According to ML-r2SCAN, Ag2CaSi6 (#71) has an interconnect figure of merit ρλ of 33.7 ×10⁻¹⁶ Ω m².

At the ML-r2SCAN level, As2Au2La (#63) shows a real part of the relative permittivity at 633 nm of 2.5.

At the ML-HSE06 level, Co3Ge2O15SnSr3 (#14) shows a predicted minimum direct band gap of 2.20 eV.

According to ML-r2SCAN+rVV10, Bi2LaNi (#129) (remark: probably metallic, and in good metals electrons carry most of the heat) has a theoretical minimum κL of 0.417 W/(m K).

At the ML-r2SCAN level, Y8Ta4ZnIr4C3 (P4mm) shows an interband contribution to ε2 at 0.75 eV of 33.7.

According to ML-r2SCAN, AlGe3La6Pd2 (#148) has a K/μ of 2.45.

At the ML-r2SCAN level, YBaGe2 (P4/mmm) shows an optical reflectivity R at 550 nm of 45.7 %.

At the ML-r2SCAN+U level, Nb2O5V (#1) shows a tensile modulus of 209 GPa.